Estimates, from a fitted model

For each compound: ML-estimated band gap [electron volts]; ML-estimated formation energy [eV/atom]; ML-estimated highest optical mode frequency [cm-1]; ML-estimated melting temperature T_m [kelvin]
GeKS4Tm 3.08 -1.45 420 1265
Eu0.15Tb0.85H3 2.14 -0.62 1600 1222
Cu1.6MnHg0.25Sn0.98S4 1.48 -0.59 360 1134
Ba(NaS)2 3.68 -1.75 230 1566
Cd3Se2F2 2.37 -1.41 300 1173
RbMgP 1.83 -0.80 330 1320
YZnAgS3 2.51 -1.35 320 1353
CaTaPO2 1.28 -2.50 680 2031